{"formula": "CuZn₂GaTe₄ (102)", "sg": "I4̄2m", "xc": "an ML model of the study of adsorption in HSE06+D4 (starting from r2SCAN's structures)", "CO adsorption energy (HSE06+D4) [eV]": -0.56}
{"formula": "Lu₂Pd₂Ga (100)", "sg": "P4/mbm", "xc": "an ML model of the study of adsorption in HSE06+D4 (starting from r2SCAN+rVV10's structures)", "HSE06+D4 adsorption energy of sulfur [eV]": -2.93}
{"formula": "K₂VSbSe₂S₃ (011)", "sg": "P2₁/m", "xc": "an ML model of the study of adsorption in HSE06+D4 (starting from r2SCAN's structures)", "HSE06+D4 adsorption energy of fluorine [eV]": 0.30}
{"formula": "Sr₂Cu₃Si₅ (101)", "sg": "Ibam", "xc": "an ML model of the study of adsorption in HSE06+D4 (starting from r2SCAN's structures)", "CO adsorption energy (HSE06+D4) [eV]": -0.97}
{"formula": "CaNi₃P₃ (010)", "sg": "Cmce", "xc": "ML-RPBE", "Ead of H using RPBE [eV]": -0.04}
{"formula": "PtRhAs (101̄1)", "sg": "R3", "xc": "ML-RPBE", "Ead of O using RPBE [eV]": 1.49}
{"formula": "GaAl₂GeSiAs₃ (112̄0)", "sg": "R3m", "xc": "an ML model of the study of adsorption in HSE06+D4 (starting from r2SCAN's structures)", "HSE06+D4 adsorption energy of chlorine [eV]": -1.15}
{"formula": "CaPt9Cu23Ag3", "sg": "R3", "case": "(0001) surface", "xc": "ML-BEEF-vdW, on RPBE's structures", "H adsorption energy (BEEF-vdW) [eV]": -0.38}
{"formula": "IrZn4AlS6", "sg": "C2", "case": "(10-1) surface", "xc": "an ML model of the study of adsorption in HSE06 (starting from r2SCAN's structures)", "CO adsorption energy (HSE06) [eV]": -1.87}
{"formula": "Ti2W2P", "sg": "Cmmm", "case": "(111) surface", "xc": "ML-RPBE", "Ead of O using RPBE [eV]": -2.20}
{"formula": "TmCuMg", "sg": "C2", "case": "(100) surface", "xc": "an ML model of the study of adsorption in HSE06+D4 (starting from r2SCAN's structures)", "HSE06+D4 adsorption energy of sulfur [eV]": -3.50}
{"formula": "Ba₂Ir₇O₁₈ (010)", "sg": "P1̄", "xc": "an ML model of the study of adsorption in HSE06+D4 (starting from r2SCAN's structures)", "HSE06+D4 adsorption energy of sulfur [eV]": -0.62}
{"formula": "LiGe₆Se₈ (31̄2̄1)", "sg": "R3̄", "xc": "ML-RPBE", "Ead of H using RPBE [eV]": -0.07}
{"formula": "K₃NaMg₂O₈ (001)", "sg": "C2/c", "xc": "ML-r2SCAN meta-GGA", "meta-GGA (r2SCAN) adsorption energy for *H [eV]": -0.21}
{"formula": "B3As2P", "sg": "Cc", "case": "(001) surface", "xc": "an ML model of the study of adsorption in HSE06 (starting from r2SCAN's structures)", "Ead of S using HSE06 [eV]": -1.14}
{"formula": "Cs₂Zr₃SnC₂₀ (201̄)", "sg": "Cm", "xc": "ML-RPBE", "Ead of C using RPBE [eV]": 4.00}
{"formula": "Ta₄Nb₃Pd (110)", "sg": "P4/mmm", "xc": "an ML model of the study of adsorption in HSE06+D4 (starting from r2SCAN's structures)", "CO adsorption energy (HSE06+D4) [eV]": -3.42}
{"formula": "GaAsSeS₃ (110)", "sg": "P1", "xc": "ML-r2SCAN meta-GGA", "meta-GGA (r2SCAN) adsorption energy for *O [eV]": 1.50}
{"formula": "HfPd₂Al (110)", "sg": "Fm3̄m", "xc": "an ML model of the study of adsorption in HSE06 (starting from r2SCAN's structures)", "Ead of O using HSE06 [eV]": -2.18}
{"formula": "Mg2In5Ga", "sg": "Cmcm", "case": "(100) surface", "xc": "an ML model of the study of adsorption in HSE06+D4 (starting from r2SCAN's structures)", "COOH adsorption energy (HSE06+D4) [eV]": -0.83}
{"formula": "BaAl₄O₇ (100)", "sg": "C2/c", "xc": "ML-RPBE", "Ead of H using RPBE [eV]": 1.37}
{"formula": "Hf₅WRuGe₅ (010)", "sg": "Cm", "xc": "ML-r2SCAN meta-GGA", "meta-GGA (r2SCAN) adsorption energy for *S [eV]": -3.22}
{"formula": "Fe₃Ag (111)", "sg": "Pm3̄m", "xc": "ML-RPBE", "RPBE Ead(OH) [eV]": -0.54}
{"formula": "MnSb₄S₇ (0001)", "sg": "P3̄m1", "xc": "an ML model of the study of adsorption in HSE06+D4 (starting from r2SCAN+rVV10's structures)", "CO adsorption energy (HSE06+D4) [eV]": -0.12}
{"formula": "yttrium zirconate pyrochlore (210)", "xc": "an ML model of the study of adsorption in HSE06 (starting from r2SCAN's structures)", "HCOO adsorption energy (HSE06) [eV]": -1.96}
{"formula": "Fe3Co4Al", "sg": "P4/mmm", "case": "(111) surface", "xc": "ML-BEEF-vdW, on RPBE's structures", "H adsorption energy (BEEF-vdW) [eV]": -0.52}
{"formula": "Pb₃In₂ (0001)", "sg": "P6₃/mmc", "xc": "ML-RPBE", "Ead of H using RPBE [eV]": 0.56}
{"formula": "PdGa (100)", "sg": "P4̄2m", "xc": "ML-RPBE", "RPBE Ead(CO) [eV]": -0.47}
{"formula": "Ta₂Rh₃ (001)", "sg": "I4/mmm", "xc": "an ML model of the study of adsorption in HSE06 (starting from r2SCAN's structures)", "Ead of H using HSE06 [eV]": -0.49}
{"formula": "HgZn₂S₃ (010)", "sg": "Fdd2", "xc": "an ML model of the study of adsorption in HSE06+D4 (starting from r2SCAN's structures)", "HSE06+D4 adsorption energy of hydrogen [eV]": 0.85}
{"formula": "Rh2IrS6", "sg": "C2/m", "case": "(110) surface", "xc": "an ML model of the study of adsorption in HSE06+D4 (starting from r2SCAN's structures)", "HSE06+D4 adsorption energy of hydrogen [eV]": -0.82}
{"formula": "Pt₆SbAl₅ (010)", "sg": "Cmmm", "xc": "an ML model of the study of adsorption in HSE06+D4 (starting from r2SCAN's structures)", "CO adsorption energy (HSE06+D4) [eV]": -0.53}